Values estimated by a neural network for materials that may not exist

Within ML-r2SCAN+rVV10, monoclinic SnBi₄Se₃ (P2/c) is found to have a predicted E_g of 0.00 eV. the SrSnO₃/PbSnₓTi₁₋ₓO₃ (x = 0.5) interface, (001) orientation, at the in-plane lattice constant of BaZr₀.₇₅Ti₀.₂₅O₃ was studied in an ML model of a dielectric-dependent hybrid+SOC (remark: this method failed a lab check), where its conduction band offset E_c(PbSn₀.₅Ti₀.₅O₃) − E_c(SrSnO₃) equals 0.42 eV. A pair of La_Ag and Ag_La antisite defects in tetragonal Ag₄YLa₅ (P4/mmm) (charge: 0) was studied in ML-DFT-r2SCAN, where its antisite pair formation energy (nearby sites) equals 1.22 eV. Within ML-DFT-r2SCAN, amorphous Sr62Ni26N12 at 2.970 g/cm³ (remark: a learned potential made the glass) is found to have a total dielectric constant (electronic + ionic) of 15.7. Within ML-DFT-PBEsol, the (110) face of tetragonal Ga₅Nb₂Ba₃O₇ (P4/mmm) is found to have an electron work function of 2.93 eV. Within ML-DFT-r2SCAN, monoclinic FeGaCa₂Li₂F₁₂ (Pc) is found to have a modulus of rigidity of 32.3 GPa. crystalline Ti₃ZrN₄/a-ZrO₂, with 2 O/nm² at the interface was studied in ML-DFT-r2SCAN (remark: a learned potential made the glass; this method failed a lab check), where its effective work function equals 3.92 eV. Within ML-RPBE, the (112̄1) face of hexagonal Zr₂P (P6̄2m) is found to have an adsorption energy of OOH calculated with the RPBE functional of 1.38 eV. amorphous SiO2/HfO2 with an oxide layer of 75% Tl and 25% Ce was studied in ML-DFT-r2SCAN (remark: a learned potential made the glass; this method failed a lab check; the HfO2 is largely crystalline), where its gate threshold voltage shift equals -0.858 V. Within ML-HSE06+SOC, the ZnS₁₋ₓTeₓ (x = 0.5)/AlAs₁₋ₓPₓ (x = 0.625) interface, (001) orientation, at the in-plane lattice constant of GaAs (remark: this method failed a lab check) is found to have a valence band offset E_v(ZnS₀.₅Te₀.₅) − E_v(AlAs₀.₃₇₅P₀.₆₂₅) of 0.32 eV. monoclinic Bi₃NaAs₂O₁₀ (C2) was studied in ML-DFT-r2SCAN, where its hole effective mass equals 2.91 m_e. Mg3Ti4Ag2 (I4/mmm) was studied in ML-DFT-r2SCAN, where its predicted E_g equals 0.00 eV.